# Values estimated by a neural network

When F<sub>6</sub>KMnRb<sub>2</sub> [I4/m] is calculated with ML-r2SCAN+U, the effective mass (holes) is 9 m₀.
When Sr5CaBa2O8 [I-42m] (carriers: holes) is calculated with ML-HSE06 with spin-orbit coupling where it matters, averaged at 300 K, over all directions, the average hole effective mass (HSE06) is 1.3 m₀.
When K<sub>2</sub>O<sub>10</sub>Se<sub>3</sub> [C2/c] is calculated with ML-r2SCAN meta-GGA, the effective mass (holes) is 16 m₀.
When Ac<sub>4</sub>C<sub>9</sub> [I-43d] is calculated with ML-r2SCAN, averaged at 300 K, over all directions, the mean hole effective mass m<sub>h</sub>* is 1.6 m₀.
We ran ML-r2SCAN meta-GGA on Mg<sub>4</sub>P<sub>6</sub>SSb<sub>12</sub> [I4/m] and found that its effective mass (holes) is 0.5 m₀.
We ran ML-r2SCAN+U on Ca2ZrSeO6 [P-1] and found that its effective mass (holes) is 2.3 m₀.
We ran ML-r2SCAN meta-GGA on RbZn2(BO3)Cl2 [R32] and found that its effective mass (holes) is 2.9 m₀.
We ran ML-r2SCAN+rVV10 on RbCuCl<sub>3</sub> (rubidium copper trichloride) [Pbcn] and found that its effective mass (holes) is 6 m₀.
We ran ML-r2SCAN, averaged at 300 K, over all directions on AlN<sub>5</sub>Sr<sub>3</sub>W [P2<sub>1</sub>] and found that its mean hole effective mass m<sub>h</sub>* is 4 m₀.
When RbKSiSeO2 [C2/m] is calculated with ML-r2SCAN+rVV10, the effective mass (holes) is 3 m₀.
When Rb2GeBr2Cl4 [I4/mmm] is calculated with ML-r2SCAN+rVV10, the effective mass (holes) is 1.6 m₀.
We ran ML-r2SCAN meta-GGA on NS<sub>6</sub>Ta<sub>3</sub> [Cm] and found that its effective mass (holes) is 1.4 m₀.